Neural-network predictions for known or invented materials.

ML-r2SCAN+rVV10 predicts that amorphous Hf66La18P16 oxide (remark: a learned potential made the glass) has a Young's modulus of 109 GPa.